a-La2O3-HfO2-ZnO (33.1 mol% ZnO and 27.4 mol% La2O3, balance HfO2) was studied in ML-r2SCAN with HSE06's shift (remark: a learned potential made the glass; this method failed a lab check), where its optical constant n at 633 nm equals 2.055.